LaAlCO(11-20) surface (P63mc, #186), from the bulk band edges by ML-r²SCAN => IP 3.24 eV
Na3SiTe3 (P21/c), (011) surface, from the bulk band edges by ML-HSE => IP 4.62 eV
LiRuO3(11-20) surface (R3c, #161), from the bulk band edges by ML-HSE => IP 7.72 eV
Cu2CdSnTe4(102) surface (I-42m, #121), from the bulk band edges by ML-r²SCAN+rVV10 => IP 4.95 eV
NaPtF5(22-1) surface (C2/c, #15), from the bulk band edges by ML-r²SCAN => IP 7.96 eV
BiVO4 (bismuth vanadium tetraoxide) (Pnna, #52), (100) slab, from the bulk band edges by ML-r²SCAN => IP 7.39 eV
ScV2O6(111) surface (P21, #4), from the bulk band edges by ML-r²SCAN+U => IP 6.32 eV
Ba9Tl3Sn3GeTe12(20-25) surface (R-3m, #166), from the bulk band edges by ML-r²SCAN => IP 3.80 eV
SrWO4 (strontium tungsten oxide) (C2/c, #15), (110) slab, from the bulk band edges by ML-HSE => IP 6.36 eV
NbVH16N4F14(101) surface (P21/c, #14), from the bulk band edges by ML-HSE => IP 8.50 eV
Y3VO5(OH)3 (P21/m), (001) surface, from the bulk band edges by ML-r²SCAN+U => IP 3.56 eV
Ca4Zr4H2O13(100) surface (P-1, #2), from the bulk band edges by ML-HSE => IP 6.53 eV
Ag2InSbO6(010) surface (C2221, #20), from the bulk band edges by ML-HSE => IP 7.18 eV
InVO4 (indium orthovanadate) (C2/m, #12), (001) slab, from the bulk band edges by ML-r²SCAN+U => IP 7.42 eV
Y3FeGaS7(10-10) surface (P63, #173), from the bulk band edges by ML-r²SCAN => IP 5.09 eV
TlAsPC4S4(111) surface (Cmce, #64), from the bulk band edges by ML-HSE => IP 6.08 eV
Lu3Cu6ScIn2O12(10-1) surface (P1, #1), from the bulk band edges by ML-HSE => IP 5.37 eV
CaZn2N2 (P-3m1), (11-1) surface, from the bulk band edges by ML-r²SCAN => IP 3.34 eV
Ba2InOsO6(0001) surface (P-3m1, #164), from the bulk band edges by ML-r²SCAN => IP 4.25 eV
AgVP2Se6(010) surface (P2/c, #13), from the bulk band edges by ML-r²SCAN+rVV10 => IP 5.46 eV
KPrTe2(111) surface (Fd-3m, #227), from the bulk band edges by ML-HSE (remark: 4f levels left out) => IP 3.34 eV
Bi2O2(SeO4) (C2/c, #15), (110) slab, from the bulk band edges by ML-r²SCAN => IP 6.08 eV
Sr5Fe4S11(100) surface (Pmn21, #31), from the bulk band edges by ML-r²SCAN+rVV10 => IP 4.80 eV
MnSc2ZrS6(10-14) surface (R3, #146), from the bulk band edges by ML-HSE => IP 6.51 eV